{"formula": "AlSb/In0.25Al0.75As0.1875Sb0.8125 on a (001) InAs substrate", "xc": "ML-HSE06 with spin–orbit coupling", "remark": "this method failed a lab check", "conduction-band offset (In0.25Al0.75As0.1875Sb0.8125 minus AlSb) [eV]": 0.03}
{"formula": "GaAs0.4375Sb0.5625/GaP0.375Sb0.625 on Cd0.125Mg0.875Se(110)", "xc": "ML-HSE06 with spin–orbit coupling", "remark": "this method failed a lab check", "conduction-band offset (GaP0.375Sb0.625 minus GaAs0.4375Sb0.5625) [eV]": 0.15}